* Y4BaSi5O17 (P2_1/m, #11), Mg-on-Y substitution, in the growth that favours it most: ML-r2SCAN with HSE06 band edges (remark: further charges may be stable) formation energy (charge +1, Fermi level at VBM) 1.78 eV
* ordered Ba1.5Sr0.5Zn3O5 (R-3, #148): ML-DFT-r2SCAN estimated smallest direct gap 2.60 eV
* InGaN2 (110) [wurtzite (10-10)] deposited on InP (110), fit 2: ML-r2SCAN+rVV10 with HSE06 band edges conduction band step from the substrate to the film -0.50 eV
* SnKIF2 (P-1, #2): ML-r2SCAN+rVV10 E_form (SOC) -2.20 eV/atom
* CuCsICl6 (I2_12_12_1, #24): ML-r2SCAN+rVV10 shifted to the HSE06 gap direct optical absorption onset E_onset at 10 μm⁻¹ 2.68 eV
* CdCuKGeSe4 (I-4, #82): ML-DFT-r2SCAN Fröhlich polaron coupling constant for holes 1.31
* SrAs2S4 (P1, #1): ML-DFT-HSE06 index of refraction 2.49
* MnI2Cl8 (P4_2/n, #86): ML-r2SCAN+U m_h* (DOS) 6.1 mₑ